Predictions of a model fitted to DFT for possibly hypothetical materials (not simulated directly).

Crystal & Symmetry & Method & Result \\
\hline
Cs$_{3}$Pa$_{15}$Rb$_{2}$Te$_{40}$Zr$_{10}$ & P1 & ML-r2SCAN+rVV10 & bulk modulus B 33 GPa \\
C$_{6}$H$_{3}$Cl$_{3}$O$_{2}$ & P$\bar{1}$ & ML-HSE & estimated E$_{g}$ 4.3 eV \\